# Output of a DFT surrogate

KBiTi2O6 (space group Amm2), (010) surface; ML-r²SCAN; surface energy σ: 0.94 J/m^2
triclinic WTe₂SO₁₂(001) (space group P1̄); ML-r²SCAN; surface energy σ: 0.58 J/m^2
tetragonal Sr₃Ti₂O₇(301) (space group I4/mmm); ML-LDA; surface energy σ: 1.22 J/m^2
rhombohedral Sb₂LaCo₉(0001) (space group R3̄m); ML-r²SCAN; surface energy σ: 0.98 J/m^2